P3221 SiO2(10-10) on I4/mcm TlInTe2(100) by ML-r2SCAN+rVV10 with HSE06 band edges → valence offset (film less substrate) -4.0 eV
GdPC2 (space group P42/mbc) by ML-r²SCAN → energy of formation -0.5 eV per atom
KRb7Cr8Sb8O48 (space group Imma) by ML-r²SCAN → shear modulus 31 GPa
HgSr3Se4 (space group Pmn21) by ML-r2SCAN+rVV10 → estimated band gap 1.7 eV
CeNiV2O8 (space group P-3m1), P atom occupying a vanadium lattice site (P_V) by ML-r2SCAN with HSE06 band edges (remark: further charges may be stable) → transition level above valence band (+1/0) 0.6 eV
BeS (space group I41/amd) by ML-r2SCAN+rVV10, averaged at 300 K → mean hole mass 0.8 mₑ
Co8Ni15B6(2 1 1) slab (space group Fm-3m) by ML-RPBE → adsorption energy of H by RPBE -0.5 eV
amorphous (ZnO)0.47(HfO2)0.3(MgO)0.23 by ML-r2SCAN+rVV10 (remark: a learned potential made the glass) → density 6.6 g/cm³
ZnBeTe2 (space group Pmc21) by ML-r²SCAN → energy of formation -0.5 eV per atom
SrMnBiF(0 0 1) slab (space group P4/nmm), from the bulk band edges by ML-HSE → ionization potential 4.0 eV
ScHPdBr4 (space group Immm) by ML-r²SCAN → hole mass 1.6 m_e
P63mc CdS(10-10) on F-43m TaRuSb(110) by ML-r2SCAN+rVV10 with HSE06 band edges → valence offset (film less substrate) -1.5 eV
NaO2 (space group R-3m) by ML-HSE06+D3 → estimated band gap 1.9 eV
SrNiPdZn (space group C2/m) by ML-r²SCAN → plasma frequency 4.1 eV
amorphous Ge20Sb25Se41S14 (at.%) by ML-r2SCAN with HSE06's shift (remark: a learned potential made the glass; this method failed a lab check) → estimated Tauc gap 1.2 eV
Mo(110) on Hf-ended SrHfO3(101) (orthorhombic perovskite structure) by ML-r2SCAN+rVV10 with HSE06 band edges → electron barrier 2.1 eV